GdAc3O6 [Pbcn] by ML-HSE06 => αel 22 Å³ per formula unit
CaZnS2 [P3_121, #152] by ML-HSE06 => αel 12 Å³ per formula unit
Sr2Cu(AsO4)2 [C2/m] by ML-HSE06 => αel 18 Å³ per formula unit
Ag2SeS3 [Cc, #9] by ML-HSE06 => αel 21 Å³ per formula unit
SrCu3O4 [Pm-3n, #223] by ML-HSE06 => αel 13 Å³ per formula unit
LuAlGeO5 [Pbam, #55] by ML-HSE06 => αel 9 Å³ per formula unit
Ru(NH3)2C2O4 [C2/c, #15] by ML-HSE06 => αel 14 Å³ per formula unit
NaBSe2 [C2/c, #15] by ML-HSE06 => αel 11 Å³ per formula unit
Bi6WO12 [R-3, #148] by ML-r²SCAN => αel 43 Å³ per formula unit
Sc3AlCd8Sb4O24 [Pc, #7] by ML-r²SCAN => αel 44 Å³ per formula unit
SrTa2Si4O14 [Cmm2, #35] by ML-HSE06 => αel 28 Å³ per formula unit
BaMgS2 [R-3m, #166] by ML-HSE06 => αel 13 Å³ per formula unit
HgScInS4 [Imma, #74] by ML-HSE06 => αel 26 Å³ per formula unit
SrLi2Cr2O8 [R3, #146] by ML-r²SCAN => αel 17 Å³ per formula unit
BaGe2S5 [Fd-3m, #227] by ML-HSE06 => αel 28 Å³ per formula unit
LuGaHfO5 [Pnma] by ML-r²SCAN => αel 12 Å³ per formula unit
ZnPd(SiO3)2 [R-3, #148] by ML-HSE06 => αel 12 Å³ per formula unit
MgCdTeSe [Cc, #9] by ML-HSE06 => αel 18 Å³ per formula unit
SmCoTeS6 [P312, #149] by ML-r2SCAN+U => αel 35 Å³ per formula unit
Li2EuGeSe4 [I-42m] by ML-r²SCAN => αel 27 Å³ per formula unit
Gd3VO7 [P-1, #2] by ML-HSE06 => αel 18 Å³ per formula unit
Ba7PbO8 [R3m, #160] by ML-HSE06 => αel 44 Å³ per formula unit
Mn3Cr(BO3)3 [R-3] by ML-r2SCAN+U and HSE06 => αel 18 Å³ per formula unit
Pb3YIrO6 [P-1, #2] by ML-HSE06 => αel 28 Å³ per formula unit